Learned estimates of DFT results for real and hypothetical materials (not calculations):

[ML-r²SCAN+rVV10] Mg4ZnS5 (I-4), neutral S vacancy, S-rich: energy of formation = 4.51 eV
[ML-r²SCAN+rVV10] 72ZnO–23SnO₂–5BaO glass (mol%) (remark: a learned potential made the glass): elastic modulus (E) = 98 GPa
[ML-r²SCAN+U and HSE06] orthorhombic Rb₂BaPuO₅ (Immm): ε_∞ = 3.52
[ML-r²SCAN] monoclinic Rb₃MnTe₃ (P2₁/c): bulk modulus K = 14.2 GPa
[ML-r²SCAN] tetragonal Sr₂Au₃GeSn₄ (P4̄m2): plasma frequency = 4.17 eV
[ML-r²SCAN] SrMn2Si4Ru6O27 (P42/n), neutral O vacancy, O-rich: energy of formation = 2.16 eV
[ML-r²SCAN] 78.2SnO₂–20.3HfO₂–1.5In₂O₃ glass (mol%) (remark: a learned potential made the glass): ε(0) = 15.4
[ML-r²SCAN+rVV10 with HSE06 band edges] tetragonal NbAs(001) contact to cubic CoAl₂O₄(100) (remark: this method failed a lab check): φ_Bn = 2.80 eV
[ML-HSE06] cubic YPtP (F4̄3m): ε_∞ = 16.0
[ML-r²SCAN] rhombohedral Co₃NiAlGe₃ (R3): rigidity modulus = 94 GPa
[ML-HSE06 + spin-orbit coupling] MgSeTe (18.75% Te)/ZnMgSe (62.5% Zn) heterojunction, pseudomorphic on Hg₀.₀₆₂₅Zn₀.₉₃₇₅Se(001) (remark: this method failed a lab check): E_c(Zn₀.₆₂₅Mg₀.₃₇₅Se) - E_c(MgSe₀.₈₁₂₅Te₀.₁₈₇₅) = -0.27 eV
[ML-r²SCAN] rhombohedral KPt₂S₃ (R3̄m): m_h* = 2.02 m_e
[ML-r²SCAN+rVV10 with HSE06 band edges] tetragonal ZnSnP₂(100)/cubic CaSe(100) heterointerface: E_v(ZnSnP₂) - E_v(CaSe) = 0.41 eV
[ML-r²SCAN] monoclinic KV₄O₁₀F (Cm): m_h* = 5.9 m_e
[ML-r²SCAN+rVV10] orthorhombic Ra(NH₃)₂(GaH₄)₂ (Pnc2): electron band mass = 0.78 m_e
[ML-r²SCAN] trigonal Y₂Ti₄InFe₉Co₁₃ (P3̄m1): rigidity modulus = 77 GPa
[ML-r²SCAN] tetragonal Ta₂FePt (P4/mmm): plasma frequency = 5.23 eV
[ML-HSE06] hexagonal GaN (P6₃mc), Mg(Ga) (remark: further charges may be stable): trap level E_t − E_v (0/−) = 0.22 eV
[ML-r²SCAN+rVV10] 49.7HfO₂–39.8TiO₂–10.5La₂O₃ glass (mol%) (remark: a learned potential made the glass): mass density = 6.94 g/cm3
[ML-HSE06 on a learned potential's paths] trigonal CsLiNpCl₆ (P3̄1c), Clᵢ migration, ion charge: -1, path: the easiest: barrier height for migration = 0.48 eV
[an ML model of the study of adsorption in HSE06+D4 (starting from r²SCAN's structures)] tetragonal YCuPO (P4/nmm), (100) slab: energy change on fluorine adsorption using the HSE06 hybrid functional with Grimme's D4 dispersion = -1.55 eV
[ML-r²SCAN] Sc2Ir4ZnGa (P4/mmm), (001) surface: WF = 4.05 eV
[ML-r²SCAN] CaLa2TiO6 (P21/c), (010) surface, from the bulk band edges: VBM depth below vacuum = 5.98 eV
[ML-r²SCAN] Zn₃Ta gate electrode on ZrO₂, interfacial oxygen 7 nm⁻² (remark: a learned potential made the glass): rigid work of separation = 2.98 J/m2